Predictions of a model fitted to DFT for materials that may not exist

[ML-r2SCAN] CaAu6Al4 [P-6m2], neutral Al vacancy, Al-rich: energy of formation = 1.1 eV
[ML-r2SCAN] Hf2TiRuAl3 [P6mm]: compression modulus = 143 GPa
[ML-r²SCAN+rVV10] Ag (111) on RuSi (110) (caesium chloride structure) (remark: this method failed a lab check): work of separation = 2.3 J m⁻²
[ML-r²SCAN with HSE06 band edges] LaPt5/Si (111) (remark: this method failed a lab check): n-type Schottky barrier = 0.7 eV
[an ML model of a dielectric-dependent hybrid + spin-orbit coupling] CaxPb1−xSnO3 (x = 0.5)/SrHfO3 interface on KTaO3(001) (remark: this method failed a lab check): conduction band step from Ca0.5Pb0.5SnO3 to SrHfO3 = 1.7 eV
[ML-r2SCAN] Ca4Cr5Ag2Pd4 [Ibam]: shear modulus of elasticity = 31 GPa
[ML-r2SCAN] Sr5Al12Cd12BiS2 [Cm]: enthalpy of formation = -0.4 eV atom⁻¹
[ML-HSE06 + spin-orbit coupling] In0.1875Al0.8125Sb/GaP0.0625Sb0.9375 on InP(001) (remark: this method failed a lab check): conduction band step from In0.1875Al0.8125Sb to GaP0.0625Sb0.9375 = 0.1 eV